Rough figures, taken from calculations and perturbed at random

formula  case  method  remark  binding energy (positive if they attract) (Fermi level at the conduction band's bottom) [eV]
monoclinic HfO2  V_{Hf}–V_{O}  approximate hybrid DFT (HSE06)  v_Hf–v_O(-4) may not be converged; v_Hf(-4) may not be converged  0.3